Predictions of a model fitted to DFT for materials that may not exist.

compound & space group & functional & predicted band gap E$_g$ [eV] \\
\hline
Cs$_2$Ge$_2$S$_5$ & P$\bar{4}$3n, No. 218 & ML-r2SCAN & 3.17 \\
SrAl$_2$TlPd$_{10}$ & P6/mmm, No. 191 & ML-r2SCAN & 0.00 \\
Sr$_2$IrAl$_2$ & C2/m, No. 12 & ML-r2SCAN & 0.00 \\
Pd$_8$BiP$_2$ & C2/m, No. 12 & ML-r2SCAN & 0.00 \\
SrCoB & P4/nmm, No. 129 & ML-PBEsol & 0.00 \\
titanium(IV) carbide & Fm$\bar{3}$m, No. 225 & ML-PBEsol & 0.00 \\
CaBi$_2$Se$_4$ & R$\bar{3}$m, No. 166 & ML-r2SCAN & 1.17 \\
Sr$_4$H$_3$I$_3$ClF & P4/nmm, No. 129 & ML-r²SCAN+rVV10 & 4.03 \\
Th$_4$SbTe$_3$ & P4/mmm, No. 123 & ML-LDA & 0.00 \\
ScMnB$_3$C & Pbam, No. 55 & ML-r2SCAN & 0.00 \\
Sr$_4$SnGe$_3$S$_8$ & Pmc2$_1$, No. 26 & ML-r2SCAN & 1.35 \\
ClF3 & Cmc21 & ML-r²SCAN+rVV10 & 3.20 \\
Zn$_2$PtGa & I4mm, No. 107 & ML-r2SCAN & 0.00 \\
Sr2GaSbO6 & Fm-3m & ML-r2SCAN & 1.90 \\
Hf$_5$Ru$_8$In$_5$ & I4/m, No. 87 & ML-r2SCAN & 0.00 \\
Sr4ZrRh4Ge4H5F & I-4m2 & ML-r2SCAN & 0.00 \\